Estimated by a model fitted to DFT

[ML-estimated r2SCAN+rVV10] P42/mnm MgH2(110) on Fm-3m K2O(111): work of separation = 0.3 J/m²
[ML-estimated r2SCAN+rVV10] As₂Te₃(100) (C2/m) on a RuGa₂(010) (Fddd) substrate: work of separation = 1.1 J/m²
[ML-estimated r2SCAN+rVV10] CuAl₂(101) (I4/mcm) on a Sr₂NBr(101̄4) (R3̄m) substrate (remark: this method failed a lab check: work of separation): work of separation = 1.3 J/m²
[ML-estimated r2SCAN+rVV10] PaN(111) (Fm3̄m) on a LaPb₃(111) (Pm3̄m) substrate: work of separation = 2.3 J/m²
[ML-estimated r2SCAN+rVV10] Pnma PtSi(100) on Pnma HfSi(001): work of separation = 2.8 J/m²
[ML-estimated r2SCAN+rVV10] HfN(100) (Fm3̄m) on a Fe₃Al(100) (Fm3̄m) substrate: work of separation = 3.4 J/m²
[ML-estimated r2SCAN+rVV10] CuAl₂(211) (I4/mcm) on a Sb₂Te(0001) (P3̄m1) substrate: work of separation = 0.9 J/m²
[ML-estimated r2SCAN+rVV10] P-6m2 MoP(10-10) on P4/mmm TiAl(001): work of separation = 5 J/m²
[ML-estimated r2SCAN+rVV10] NiSi(011)/Ce(111) interface (remark: this method has passed no lab check, and failed one on pairs that react): work of separation = 3.3 J/m²
[ML-estimated r2SCAN+rVV10] Dy(101̄0) (P6₃/mmc) on a LiF(100) (Fm3̄m) substrate (remark: this method failed a lab check: work of separation): work of separation = 0.6 J/m²
[ML-estimated r2SCAN+rVV10] Ti(101̄1) (P6₃/mmc) on a TbMg(100) (Pm3̄m) substrate: work of separation = 2.8 J/m²
[ML-estimated r2SCAN+rVV10] R-3m PtCoO2(0001) on Pnma Ca2Si(011) (remark: this method failed a lab check: work of separation): work of separation = 4.1 J/m²
[ML-estimated r2SCAN+rVV10] TmIn₃(100) (Pm3̄m) on a WS₂(0001) (P6₃/mmc) substrate (remark: this method failed a lab check: work of separation): work of separation = 0.8 J/m²
[ML-estimated r2SCAN+rVV10] Pm-3m YZn(110) on P-3m1 PdTe2(0001): work of separation = 2.2 J/m²
[ML-estimated r2SCAN+rVV10] WSi₂(110) (I4/mmm) on a CoAl(111) (Pm3̄m) substrate: work of separation = 4.9 J/m²
[ML-estimated r2SCAN+rVV10] ZrGeTe₄(010) (Cmc2₁) on a CdSnP₂(100) (I4̄2d) substrate: work of separation = 0.4 J/m²
[ML-estimated r2SCAN+rVV10] TiGe₂(010) (Fddd) on a SiO₂(101) (P4₁2₁2) substrate (remark: this method failed a lab check: work of separation): work of separation = 2.1 J/m²
[ML-estimated r2SCAN+rVV10] InSb(100) (F4̄3m) on a MgO(100) (Fm3̄m) substrate: work of separation = 0.4 J/m²
[ML-estimated r2SCAN+rVV10] W₅Si₃(100) (I4/mcm) on a MgCu₂(100) (Fd3̄m) substrate: work of separation = 3.4 J/m²
[ML-estimated r2SCAN+rVV10] MoN(101̄0) (P6₃mc) on a FeP₂(101) (Pnnm) substrate (remark: this method failed a lab check: work of separation): work of separation = 3.2 J/m²
[ML-estimated r2SCAN+rVV10] Fd-3m YIr2(111) on Pm-3m ZrRh3(111): work of separation = 4.4 J/m²
[ML-estimated r2SCAN+rVV10] YCu₅(101̄0) (P6/mmm) on an InAs(110) (F4̄3m) substrate (remark: this method failed a lab check: work of separation): work of separation = 1.8 J/m²
[ML-estimated r2SCAN+rVV10] K₃Sb(101̄0) (P6₃/mmc) on a Sb₂TeSe₂(0001) (R3m) substrate: work of separation = 0.3 J/m²
[ML-estimated r2SCAN+rVV10] TmN(100) (Fm3̄m) on a La₂O₂Se(011̄1) (P3̄m1) substrate: work of separation = 0.8 J/m²
[ML-estimated r2SCAN+rVV10] Pt(100) (Fm3̄m) on a Cu₂HgSiTe₄(001) (I4̄2m) substrate (remark: this method failed a lab check: work of separation): work of separation = 2.4 J/m²
[ML-estimated r2SCAN+rVV10] V₃B₂(201) (P4/mbm) on an AlAs(110) (F4̄3m) substrate (remark: this method failed a lab check: work of separation): work of separation = 2.5 J/m²
[ML-estimated r2SCAN+rVV10] P42/mnm IrO2(110) on Pm-3m ScRh3(100): work of separation = 3.8 J/m²
[ML-estimated r2SCAN+rVV10] Ni(001) on TaN-ended TaN(10−11) (tungsten carbide structure) (remark: this method has passed no lab check, and failed one on pairs that react): work of separation = 4.1 J/m²
[ML-estimated r2SCAN+rVV10] AlPO₄(0001) (P3₁21) on a MgCl₂(0001) (P3̄m1) substrate: work of separation = 0.2 J/m²
[ML-estimated r2SCAN+rVV10] MnBi(101̄0) (P6₃/mmc) on a FeB(110) (Pnma) substrate: work of separation = 2.4 J/m²
[ML-estimated r2SCAN+rVV10] BaS₃(100) (P4̄2₁m) on a BaTiF₆(112̄0) (R3̄m) substrate: work of separation = 0.3 J/m²
[ML-estimated r2SCAN+rVV10] Fm-3m PtIn2(110) on Im-3m V(110): work of separation = 3.2 J/m²